# Predictions of a model fitted to DFT for real and hypothetical materials (not first-principles results)

compound	space group	case	method	remark	result
BL Nb2NiSe6	-	-	ML-r2SCAN+rVV10	this method failed a lab check	work of adhesion 0.347 J m-2
ZrNaK2SeBrF4	#107	-	ML-r²SCAN	-	formation enthalpy -2.90 eV/atom
amorphous Hf0.7Sc0.3O1.35N0.34 in contact with monolayer WS2	-	-	ML-r2SCAN with hybrid band edges	a learned potential made the glass; this method failed a lab check	electron tunneling barrier 1.83 eV
trigonal SiO2(01-11) covered by cubic Pb(100), fit 2	-	-	ML-r2SCAN+rVV10	this method failed a lab check	interfacial work of separation 0.86 J m-2
Co2Ge	#62	Co/Ge site exchange, charge: 0	ML-r²SCAN	-	energy cost of swapping two nearby atoms 1.13 eV
Sr3In4IrO12	P-6m2	(0001) surface	ML-r²SCAN	-	surface formation energy 0.98 J m-2
Ag	-	Ga in dilute solid solution	ML-r²SCAN	-	E_sol relative to the pure solute element -0.03 eV
AuMnAgO4	#74	-	ML-HSE06	-	predicted VBM–CBM gap 1.24 eV
Mo2Ta2O11	#166	-	ML-r²SCAN	-	m_e* 0.84 m_0
SmCsSiS4	#19	S-site N	ML-r2SCAN+rVV10 with HSE06 band edges	further charges may be stable; 4f levels left out	trap level E_t − E_v (0/-) 1.20 eV
RuGdSrBaO6	#15	-	ML-r²SCAN	without LO-TO splitting	ω_max(Γ) 765 cm-1
Fe2V3TiC4	#107	neutral C-site vacancy, C-rich	ML-LDA	-	E_f 0.60 eV